About these data: all values are estimated by a machine-learned model of the named method and are neither calculated nor measured. Some random noise has been added.

Question: For the complex formed when interstitial Au joins the vacancy-centred Sn3V cluster in Si, what is the interstitial binding energy (relative to the existing neutral cluster and a distant neutral interstitial, positive if bound) in surrogate HSE06? Answer: 3.4 eV.
For a system consisting of a Zn interstitial next to a substitutional Sn atom (Zn_i–Sn_Ge) in α-Ge, the surrogate HSE06 binding energy (positive if they attract) (between neutral defects) is 0.4 eV.
We report the surrogate HSE06 incremental interstitial binding energy for a single S interstitial bound to a complex of one vacancy and four Al on adjoining lattice sites in Si (remark: all defects neutral) as 6.4 eV.
The surrogate HSE06 data give the E_bind (neutral defects, positive = bound) for vanadium at the silicon position neighboring fluorine at an interstitial site in zinc-blende SiGe (F-43m, compositionally ordered alloy) as 2.3 eV.
The surrogate HSE06 number for the binding energy (positive if they attract) (between neutral defects) of a vacancy of Si next to Na on Si's site in zinc-blende SiGe (F-43m, an ordered alloy) is 2.5 eV.
With exchange and correlation described by surrogate HSE06, the pairing energy (positive means attraction) for neutral defects for substitutional Be on the Ge site complexed with substitutional Cu on the Si site in zinc-blende SiGe (alloy in an ordered configuration) is about 1.08 eV.
The surrogate HSE06 data give the binding energy (positive if they attract) (between neutral defects) for Sn(Ge)-Li(i) in zincblende SiGe (compositionally ordered alloy) as 0.4 eV.
Next is the complex formed by a substitutional Br dopant and a substitutional Ba dopant in diamond-cubic germanium, where surrogate HSE06 puts the binding energy (positive if they attract) (between neutral defects) at about 3.3 eV.
In surrogate HSE06, the binding energy (positive if they attract) (between neutral defects) associated with F on Si's site next to interstitial Zn in zinc-blende SiGe (F-43m, an ordered alloy) is 3.6 eV.
When Pt on Ge's site next to Sb on Si's site in zinc-blende SiGe (F-43m, an ordered alloy) is treated with surrogate HSE06, the binding energy (positive if they attract) (between neutral defects) is about 1.4 eV.
Next is the defect in Si-I made by adding an extra Cr atom between lattice sites to a single S3V defect (remark: all defects neutral), where surrogate HSE06 puts the stepwise interstitial binding energy at 0.94 eV.
